- amorphous As8Si8Se44Te40: ML-r2SCAN+D3 (remark: a learned potential made the glass) predicted bandgap without tail states 1.23 eV
- LaAlxSc1−xO3 (x = 0.5)/BaZrxSn1−xO3 (x = 0.5) heterojunction, strained to PbSnO3 (001): an ML model of a dielectric-dependent hybrid + SOC (remark: this method failed a lab check) conduction band offset (second layer relative to the first layer) 0.08 eV
- KBH4 in P4_2/nmc, tetragonal, O(B) defect: ML-DD-RSH-CAM (remark: further charges may be stable) (0/−1) acceptor level above the valence band 6.52 eV
- La3Sn4Sb4P2 in P4/mmm: ML-HSE06 predicted band-gap energy 0.00 eV
- ordered MoSe1.5S0.5 in P3m1, trigonal, Br(Se) defect: ML-HSE06 (remark: further charges may be stable) (+1/0) donor level above the valence band 1.02 eV
- ScPO4(100) (zircon type)–Sb(0001) interface: ML-r2SCAN+rVV10 with HSE06 band edges ΦBn 2.07 eV
- Ta8Cu in I4/m: ML-r2SCAN predicted band-gap energy 0.00 eV
- ZnMg2As2O8 in P2_1/c, monoclinic: ML-r2SCAN effective mass of electrons 0.43 m0
- NaCl(110) (rock salt type)–In(101) interface: ML-r2SCAN+rVV10 (remark: this method failed a lab check) work of separation 0.31 J/m²
- HfZrFeNi intermetallic in P4_2/mnm, tetragonal: ML-r2SCAN ωp 4.24 eV
- BaPrAlTiO6 in Pmma: ML-r2SCAN bulk modulus 188 GPa
- NaBi2RhO6 (sodium bismuth rhodium oxide) in R3, rhombohedral: ML-r2SCAN effective mass of electrons 1.33 m0
- Co2ScMg2B6N in Cm, monoclinic: ML-r2SCAN ωp 2.23 eV
- La4H8BF4HgO in P2_1/c, monoclinic: ML-r2SCAN+rVV10 predicted band-gap energy 0.00 eV
- La2OSe2 in Pnma, orthorhombic, H(i) defect: an ML model of the study of a defect (r2SCAN, against HSE06's band edges) (remark: further charges may be stable) formation energy of the defect with the Fermi level at mid-gap, under growth conditions that favour it 0.84 eV
- TcZr/amorphous ZrO2 interface: ML-r2SCAN (remark: a learned potential made the glass; this method failed a lab check) Φm,eff 3.80 eV